Properties predicted by machine learning for known or invented materials (not first-principles results).

Formula, Method, Remark, Work per unit area to separate the interface without relaxation [J m-2]
interface between crystalline Nb₃TiC₄ and a-Al₂O₃, ML-r2SCAN, a learned potential made the glass, 1.12
Pd3Nb on amorphous Al2O3, ML-r2SCAN, a learned potential made the glass, 1.31